Estimates for ideal, clean interfaces

According to ML-estimated r2SCAN+rVV10, Im-3m Fe(110) on I4/mcm W2B(211) has a work of separation of 5.57 J/m².
According to ML-estimated r2SCAN+rVV10, orthorhombic TiSi(210) with a cubic Sc3InN(110) overlayer has a work of separation of 2 J/m².
According to ML-estimated r2SCAN+rVV10, tetragonal VNi3(101) with a tetragonal Hf2Si(101) overlayer has a work of separation of 4.86 J/m².
According to ML-estimated r2SCAN+rVV10, tetragonal Th2N2Te(101) with a hexagonal Zr5Ge3(0001) overlayer (remark: this method failed a lab check: work of separation) has a work of separation of 1.91 J/m².
According to ML-estimated r2SCAN+rVV10, CaCu5-type YCo5(0001) with a cubic ZrRh3(111) overlayer has a work of separation of 4.33 J/m².
At the ML-estimated r2SCAN+rVV10 level, C15 NdPt2(100) with a L12 NbRh3(100) overlayer shows a work of separation of 4.26 J/m².
According to ML-estimated r2SCAN+rVV10, rhombohedral KErS2(0001) with a rutile IrO2(100) overlayer (remark: this method failed a lab check: work of separation) has a work of separation of 0.63 J/m².
According to ML-estimated r2SCAN+rVV10, CsCl-type PrCd(100) with an orthorhombic Y4C5(010) overlayer has a work of separation of 2.35 J/m².
At the ML-estimated r2SCAN+rVV10 level, cubic TiRu(100) with a bcc Ta(110) overlayer shows a work of separation of 5.24 J/m².
At the ML-estimated r2SCAN+rVV10 level, Fd-3m YPt2(100) on P63/mmc Er(10-10) shows a work of separation of 3.67 J/m².
According to ML-estimated r2SCAN+rVV10, cubic ZrMo2(111) with a L12 NbIr3(100) overlayer has a work of separation of 6.01 J/m².
According to ML-estimated r2SCAN+rVV10, rhombohedral NaLuS2(10-14) with a fcc Pt(100) overlayer (remark: this method failed a lab check: work of separation) has a work of separation of 1.72 J/m².
At the ML-estimated r2SCAN+rVV10 level, fcc Co(111) with a tetragonal NbAs(001) overlayer shows a work of separation of 4.26 J/m².
At the ML-estimated r2SCAN+rVV10 level, cubic NbC(100) with a hexagonal MnBi(10-10) overlayer shows a work of separation of 1 J/m².
According to ML-estimated r2SCAN+rVV10, Ce(111) on HfC(001) (rock salt structure) (remark: this method has passed no lab check, and failed one on pairs that react) has a work of separation of 2.34 J/m².
According to ML-estimated r2SCAN+rVV10, hexagonal WC(10-11) with an orthorhombic BiTi8O7(010) overlayer has a work of separation of 3.43 J/m².